Within ML-HSE06, N on Se's site in BaLaAuSeS2 [Cmcm] (remark: further charges may be stable) is found to have an acceptor ionization energy (-/0) of 0.51 eV.

Within ML-r2SCAN with HSE06 band edges, N on O's site in MgAl2O4 [Pnma] (remark: further charges may be stable) is found to have an acceptor ionization energy (-/0) of 2.06 eV.

Within ML-HSE06, the sodium vacancy (V_Na) in Si7H10Al3FNTe12Na3 [P-1] (remark: further charges may be stable) is found to have an acceptor ionization energy (-/0) of 0.46 eV.

Within ML-r2SCAN with HSE06 band edges, bromine incorporated on the oxygen sublattice (Br_O) in CaAu2O4 [I41/a] (remark: further charges may be stable) is found to have an acceptor ionization energy (-/0) of 2.90 eV.

A carbon-on-sulfur antisite (C_S) in C30H40S2 [P-1] was studied in ML-HSE06 (remark: further charges may be stable), where its acceptor ionization energy (-/0) equals 3.28 eV.

Potassium incorporated on the barium sublattice (K_Ba) in BaSm2PtO5 [P4/mbm] was studied in ML-r2SCAN with HSE06 band edges (remark: further charges may be stable; 4f levels left out), where its acceptor ionization energy (-/0) equals 0.57 eV.

Within ML-HSE06, interstitial Sb in GaSb [P63mc] (remark: further charges may be stable) is found to have an acceptor ionization energy (-/0) of 0.46 eV.

Within ML-HSE06, a magnesium-on-aluminum antisite (Mg_Al) in MgAl2SiAs4 [Cmcm] (remark: further charges may be stable) is found to have an acceptor ionization energy (-/0) of 0.06 eV.

Fluorine incorporated on the sulfur sublattice (F_S) in Ge3Ir2S3 [R-3] was studied in ML-r2SCAN with HSE06 band edges (remark: further charges may be stable), where its acceptor ionization energy (-/0) equals 0.98 eV.

Sn on Sc's site in ScInS3 [Cmc21] was studied in ML-HSE06 (remark: further charges may be stable), where its acceptor ionization energy (-/0) equals 1.65 eV.

Within ML-r2SCAN+rVV10 with HSE06 band edges, lithium incorporated on the magnesium sublattice (Li_Mg) in ordered Mg0.2Hg0.8S [R3m] (remark: further charges may be stable) is found to have an acceptor ionization energy (-/0) of 0.05 eV.

Niobium incorporated on the silicon sublattice (Nb_Si) in calcium orthosilicate [P21/c] was studied in ML-r2SCAN with HSE06 band edges (remark: further charges may be stable), where its acceptor ionization energy (-/0) equals 5.31 eV.